{"compound": "TlAgPuS3", "space_group": "#63", "method": "ML-GW (G0W0 from r2SCAN)", "predicted energy band gap [eV]": 1.03}
{"compound": "BaSrHfZrO6", "space_group": "#216", "method": "ML-HSE06 hybrid DFT", "predicted energy band gap [eV]": 5.03}
{"compound": "InGaTe3", "space_group": "#9", "method": "ML-HSE06 hybrid DFT", "electronic part of the relative permittivity (εel)": 8.9}
{"compound": "C10H8P2Cu2B2", "space_group": "#14", "method": "ML-r2SCAN+rVV10", "bulk modulus [GPa]": 21.6}
{"compound": "(021) Cu3MoO6 surface", "space_group": "#65", "method": "an ML model of the study of adsorption in HSE06+D4 (starting from r2SCAN+rVV10's structures)", "hydrogen adsorption energy E_ads at the HSE06-D4 level [eV]": -1.32}
{"compound": "melt-quenched amorphous Co65Ti8N5H22 (mass density 1.987 g cm⁻³)", "method": "ML-r2SCAN+rVV10", "remark": "a learned potential made the glass", "ΔEf [eV atom⁻¹]": 0.08}
{"compound": "aluminum", "system": "dilute Cu solute", "method": "ML-r2SCAN meta-GGA", "heat of solution ΔH_sol from the pure element [eV]": -0.09}
{"compound": "NaCaPaS4", "space_group": "Imma", "method": "ML-HSE06 hybrid DFT", "predicted energy band gap [eV]": 2.98}
{"compound": "melt-quenched amorphous Co47Te36Se17", "method": "ML-r2SCAN with HSE06's shift", "remark": "a learned potential made the glass; this method failed a lab check", "predicted optical gap E_opt from Tauc extrapolation [eV]": 1.58}
{"compound": "melt-quenched amorphous As13Te68S19", "method": "ML-r2SCAN with HSE06's shift", "remark": "a learned potential made the glass; this method failed a lab check", "predicted optical gap E_opt from Tauc extrapolation [eV]": 0.61}
{"compound": "Cs3SrCa2F9", "space_group": "P-3m1", "method": "ML-r2SCAN meta-GGA", "rigidity modulus [GPa]": 25.6}
{"compound": "Cs2CuTiSe4", "space_group": "#85", "method": "ML-r2SCAN+rVV10", "bulk modulus [GPa]": 20.1}
{"compound": "Pt3In on top of amorphous ZrO2", "method": "ML-r2SCAN meta-GGA", "remark": "a learned potential made the glass; this method failed a lab check", "effective work function (EWF) [eV]": 4.72}
{"compound": "melt-quenched amorphous 53.4SnO2·28.3ZnO·13.6HfO2·4.7In2O3", "method": "ML-r2SCAN with HSE06's shift", "remark": "a learned potential made the glass; this method failed a lab check", "predicted optical gap E_opt from Tauc extrapolation [eV]": 2.61}
{"compound": "Li3TcTeO6", "space_group": "C2", "method": "ML-r2SCAN+U", "mh* [m_e]": 7.7}
{"compound": "LaAgZn2F8", "space_group": "I-4", "method": "ML-r2SCAN+U", "E_f [eV atom⁻¹]": -2.98}
{"compound": "ZrTi4Ge5", "space_group": "R-3m", "method": "ML-r2SCAN meta-GGA", "E_f [eV atom⁻¹]": -0.62}
{"compound": "1L-HfS2 contacted by Tl(10-10)", "method": "ML-r2SCAN+rVV10 with HSE06 band edges", "remark": "this method failed a lab check", "barrier height ΦBn [eV]": 0.24}
{"compound": "Cu2F", "space_group": "#164", "method": "ML-r2SCAN meta-GGA", "room-temperature resistivity [μΩ-cm]": 16.8}
{"compound": "Sr2Au2Pb", "space_group": "P4/mbm", "system": "(110) surface", "method": "ML-r2SCAN meta-GGA", "surface energy per unit area [J m⁻²]": 0.69}
{"compound": "cubic CoSi2(110)/cubic GaSb(111)A interface", "method": "ML-r2SCAN+rVV10 with HSE06 band edges", "remark": "this method failed a lab check", "barrier height ΦBn [eV]": 0.57}
{"compound": "melt-quenched amorphous Al6Ge47Te16Se31", "method": "ML-r2SCAN+D3", "remark": "a learned potential made the glass", "formation energy E_f [eV atom⁻¹]": -0.11}
{"compound": "cubic Cu3Au(111) on rhombohedral GeSb2Te4(0001)", "method": "ML-r2SCAN+rVV10", "remark": "this method failed a lab check", "interfacial work of separation [J m⁻²]": 0.94}
{"compound": "(110) PrCoTe surface", "space_group": "#216", "method": "ML-r2SCAN+rVV10", "remark": "4f levels left out", "ionization energy [eV]": 3.31}
{"compound": "Bi5Ti2O12", "space_group": "#99", "method": "ML-HSE06 hybrid DFT", "predicted energy band gap [eV]": 0.05}
{"compound": "Zr3Cd2B4", "space_group": "P-3m1", "system": "(0001) surface", "method": "ML-r2SCAN+rVV10", "E_vac − EF [eV]": 4.47}
{"compound": "Sr3Ti2O7", "space_group": "Pbcn", "method": "ML-r2SCAN meta-GGA", "static dielectric constant": 77}
{"compound": "(301) Nb3Ge2 surface", "space_group": "#127", "method": "ML-r2SCAN meta-GGA", "E_vac − EF [eV]": 4.25}
{"compound": "InGaO3", "space_group": "#185", "method": "ML-r2SCAN+rVV10", "static dielectric constant": 11.5}
{"compound": "silver thiogallate", "space_group": "#5", "method": "ML-r2SCAN+rVV10, quasi-harmonic to first order", "average linear CTE at room temperature (r2SCAN) [ppm/°C]": 6.9}
{"compound": "Cr2I3Cl3", "space_group": "#155", "method": "ML-r2SCAN+U", "E_f [eV atom⁻¹]": -0.96}
{"compound": "Ta4VSi3", "space_group": "#140", "method": "ML-r2SCAN meta-GGA", "predicted energy band gap [eV]": 0.00}